Properties predicted by machine learning for known or invented materials (not first-principles results).

1. amorphous Si21Se79 (at.%): ML-HSE06 (remark: a learned potential made the glass) estimated electronic band gap ignoring tail states 2.61 eV
2. amorphous Ge13Pu15Sb11Se38S23: ML-HSE06 (remark: a learned potential made the glass) estimated electronic band gap ignoring tail states 2.52 eV
3. amorphous La0.42Si0.39Y0.19O1.55N0.1: ML-r2SCAN (remark: a learned potential made the glass) estimated bandgap with tail states 3.93 eV
4. amorphous Ge16Si14Se49S21 (at.%): ML-r²SCAN+D3 (remark: a learned potential made the glass) estimated electronic band gap ignoring tail states 2.04 eV
5. amorphous Si0.83Ta0.17O1.59N0.33: ML-r2SCAN (remark: a learned potential made the glass) estimated bandgap with tail states 2.71 eV
6. amorphous Si61Er39 oxynitride with 9% N: ML-r2SCAN (remark: a learned potential made the glass) estimated bandgap with tail states 3.97 eV
7. amorphous SiO2–TiO2–MgO (64 mol% SiO2, 22 mol% TiO2, 14 mol% MgO): ML-r2SCAN (remark: a learned potential made the glass) estimated bandgap with tail states 3.14 eV
8. amorphous Si0.84Al0.16O1.35N0.38: ML-r2SCAN (remark: a learned potential made the glass) estimated bandgap with tail states 4.04 eV
9. amorphous Ta45Al39Se16 oxide: ML-HSE06 (remark: a learned potential made the glass) estimated bandgap with tail states 4.66 eV
10. amorphous SiO2–Al2O3–Ta2O5 (58.2 mol% SiO2, 22 mol% Al2O3, 19.9 mol% Ta2O5): ML-r2SCAN (remark: a learned potential made the glass) estimated bandgap with tail states 3.76 eV
11. amorphous La2O3–SiO2–Y2O3 (38.5 mol% La2O3, 46.2 mol% SiO2, 15.4 mol% Y2O3): ML-r2SCAN (remark: a learned potential made the glass) estimated bandgap with tail states 4.34 eV
12. amorphous La2O3–SiO2 (41.8 mol% La2O3, 58.2 mol% SiO2): ML-HSE06 (remark: a learned potential made the glass) estimated bandgap with tail states 5.55 eV
13. amorphous As13Ga24Te63: ML-r²SCAN+D3 (remark: a learned potential made the glass) estimated electronic band gap ignoring tail states 1.08 eV
14. amorphous Si0.91Sc0.09O1.7N0.17: ML-HSE06 (remark: a learned potential made the glass) estimated bandgap with tail states 5.02 eV
15. amorphous SiO2–Ta2O5–Al2O3–Y2O3 (65.8 mol% SiO2, 12.8 mol% Ta2O5, 12.8 mol% Al2O3, 8.7 mol% Y2O3): ML-HSE06 (remark: a learned potential made the glass) estimated bandgap with tail states 5.22 eV
16. amorphous Y2O3–MgO–SiO2 (55 mol% Y2O3, 31 mol% MgO, 14 mol% SiO2): ML-r2SCAN (remark: a learned potential made the glass) estimated bandgap with tail states 4.01 eV
17. amorphous Mg44Te41La15 oxynitride with 8% N: ML-r2SCAN (remark: a learned potential made the glass) estimated bandgap with tail states 2.73 eV
18. amorphous As36Te64 (at.%): ML-HSE06 (remark: a learned potential made the glass) estimated electronic band gap ignoring tail states 1.27 eV
19. amorphous Si9Sb10S81 (at.%): ML-r²SCAN+D3 (remark: a learned potential made the glass) estimated electronic band gap ignoring tail states 2.02 eV
20. amorphous Ge40Te55Se5 (at.%): ML-r²SCAN+D3 (remark: a learned potential made the glass) estimated electronic band gap ignoring tail states 0.93 eV
21. amorphous Ge3Sb37Se42S18 (at.%): ML-r²SCAN+D3 (remark: a learned potential made the glass) estimated electronic band gap ignoring tail states 1.59 eV
22. amorphous Ge57Te10Se33 (at.%): ML-HSE06 (remark: a learned potential made the glass) estimated electronic band gap ignoring tail states 1.52 eV
23. amorphous Si0.78Y0.12Mg0.1O0.98N0.57: ML-r2SCAN (remark: a learned potential made the glass) estimated bandgap with tail states 3.53 eV
24. amorphous Ge37Ga5Te58: ML-HSE06 (remark: a learned potential made the glass) estimated electronic band gap ignoring tail states 1.24 eV
25. amorphous Si23Se77 (at.%): ML-r²SCAN+D3 (remark: a learned potential made the glass) estimated electronic band gap ignoring tail states 2.04 eV
26. amorphous Ga7Ge37As9Te47 (at.%): ML-HSE06 (remark: a learned potential made the glass) estimated electronic band gap ignoring tail states 1.31 eV
27. amorphous Ge54Ga7S16Se23: ML-r²SCAN+D3 (remark: a learned potential made the glass) estimated electronic band gap ignoring tail states 1.38 eV
28. amorphous Ga2O3–SrO–TiO2 (70.9 mol% Ga2O3, 18.8 mol% SrO, 10.3 mol% TiO2): ML-HSE06 (remark: a learned potential made the glass) estimated bandgap with tail states 4.26 eV
29. amorphous Ge30Te38Se32 (at.%): ML-r²SCAN+D3 (remark: a learned potential made the glass) estimated electronic band gap ignoring tail states 1.15 eV
30. amorphous Ge5As21Te74 (at.%): ML-r²SCAN+D3 (remark: a learned potential made the glass) estimated electronic band gap ignoring tail states 0.93 eV
31. amorphous Si0.63Y0.28Ti0.09O1.62N0.16: ML-HSE06 (remark: a learned potential made the glass) estimated bandgap with tail states 4.06 eV
32. amorphous Ge23As33Se18S26 (at.%): ML-HSE06 (remark: a learned potential made the glass) estimated electronic band gap ignoring tail states 2.09 eV